These calculated values have been blurred a little, so none is exact.

Based on approximate HSE06, the pairing energy (E_F at midgap, positive means attraction) for a Ge dopant on a Si site paired with a vanadium dopant on a Si site in 4H-carborundum is estimated at about -0.03 eV.
The short answer is that the approximate r2SCAN (VASP, relaxed) change in electron Schottky barrier height for In for Si in plane 5 (site 1, with 4 Si as neighbours) at a contact of amorphous Ti0.50Si0.50 on Si, sample 10 is 1.1 eV.
Applied to the tetragonal Ba2CaWO6 (112)/monoclinic TiS3 (001) heterojunction, approximate r2SCAN+rVV10 with HSE06 band edges gives the band offset CBM(Ba2CaWO6) − CBM(TiS3) as 0.22 eV.
Q: What is the approximate HSE06 pairing energy (neutral defects, positive means attraction) for H_i-H_i in c-elemental silicon? A: 2.3 eV.
The entry for the 6H SiC (0001)B/cubic GaN (111)A heterojunction records the approximate r2SCAN+rVV10 with HSE06 band edges band offset VBM(SiC) − VBM(GaN) as about -0.31 eV.
The approximate r2SCAN (VASP, relaxed) functional places the ΔE_seg (bulk reference) for C in a void of the film (site 1, with 2 Ti and 2 Si as neighbours) at a contact of amorphous Ti0.50Si0.50 on Si, sample 7 at -1.3 eV.
Result for tetragonal Cu2ZnSiTe4 (001) with a cubic LiZn (100) overlayer (remark: this method failed a lab check: a barrier's change between two metals on one substrate), approximate r2SCAN+rVV10 with HSE06 band edges level, p-type SBH: about 0.1 eV.
Applied to Ru migration by the vacancy mechanism in W (Im-3m, bcc, on W's site, paired with a vacancy of W), approximate r²SCAN gives the solute–vacancy pair binding energy (negative = repulsive) as 0.53 eV.
